ML estimates for known or invented materials:

When calcium bismuth zirconium sulfide (CaBi2ZrS6) (R-3m) is calculated with ML-r²SCAN+rVV10, quasi-harmonic to first order, the mean linear thermal expansion coefficient at 300 K from r2SCAN is 11 ppm/°C.